These calculated values have been blurred a little, so none is exact

Calculations on the (Zr_{Sc} + Zr_{Sc}) complex in cubic scandia [Ia-3] with approximate DFT-HSE06 yield a pair binding energy (Zr_{Sc}[1−] + Zr_{Sc}[0] ⇌ (Zr_{Sc}–Zr_{Sc})[1−], > 0 is attractive) of 0.34 eV.
Calculations on the (La_{Hf} + Sc_{Hf}) complex in HfO2 (hafnia) [Pca2_1] with approximate DFT-HSE06 yield a pair binding energy (La_{Hf}[1−] + Sc_{Hf}[1−] ⇌ (La_{Hf}–Sc_{Hf})[2−], > 0 is attractive) of -0.07 eV.
With approximate DFT-HSE06, we obtain for the (C_{Si} + V_{N}) complex in β-silicon nitride (remark: C_Si–v_N can rearrange into a lower defect) a (1+/3+) charge transition level above the VBM of 0.63 eV.
Calculations on Sb interstitial migration in HfSiO4 (hafnium orthosilicate) [I4_1/amd] (zircon-type, 1- charge state) with approximate DFT-r2SCAN yield a migration energy along [0 0 1] of 0.3 eV.
With approximate DFT-HSE06, we obtain for diffusion of Zn-site Cd via Zn vacancies in ZnTe (zinc telluride) [F-43m] (zinc-blende, 2- charge state) an E_mig for 3D diffusion of 1.86 eV.
With approximate DFT-HSE06, we obtain for the (F_{O} + La_{Al}) complex in corundum (aluminum oxide) a pair binding energy (F_{O}[1−] + La_{Al}[0] ⇌ (F_{O}–La_{Al})[1−], > 0 is attractive) of 1.7 eV.
Calculations on the (Cl_{O} + Sr_{Zr}) complex in monoclinic zirconium dioxide with approximate DFT-HSE06 (remark: Cl_O–Sr_Zr(+1) has rearranged away from the named sites; the host may rearrange around Cl_O–Sr_Zr(+1)) yield a (1+/3+) charge transition level above the VBM of 0.93 eV.
Calculations on the (As_{C} + H_{i}) complex in diamond (carbon) with approximate DFT-HSE06 yield a pair binding energy (As_{C}[1+] + H_{i}[1−] ⇌ (As_{C}–H_{i})[0], > 0 is attractive) of 0.85 eV.
With approximate DFT-HSE06, we obtain for the (F_{O} + H_{i}) complex in tetragonal STO (remark: sensitive to the host's soft mode; the perfect host can distort, which the reference lacks) a pair binding energy (F_{O}[1+] + H_{i}[1+] ⇌ (F_{O}–H_{i})[2+], > 0 is attractive) of 0.07 eV.
With approximate DFT-HSE06, we obtain for the (Sc_{Al} + N_{i}) complex in wurtzite aluminum nitride a pair binding energy (Fermi energy at mid-gap, > 0 is attractive) of 0.58 eV.
With approximate DFT-HSE06, we obtain for the (Al_{Si} + B_{Si}) complex in 4H-silicon carbide [P6_3mc] a (1−/0) charge transition level above the VBM of -0.02 eV.
Calculations on N on O's site next to W on Hf's site in HfZrO4 [Pc] (an ordered alloy) with approximate DFT-HSE06 (remark: some electrons of N_O–W_Hf(-4) may be the host's own; some electrons of W_Hf(-3) may be the host's own; a level of N_O–W_Hf may be missing) yield a pair binding energy (N_{O}[1−] + W_{Hf}[3−] ⇌ (N_{O}–W_{Hf})[4−], > 0 is attractive) of 0.15 eV.